# Properties predicted by machine learning for real and hypothetical materials (not calculations)

(110)-oriented Sr4TeSe2S surface (space group Imma, #74), from the bulk band edges by ML-r2SCAN+rVV10 -> ionization potential 4.68 eV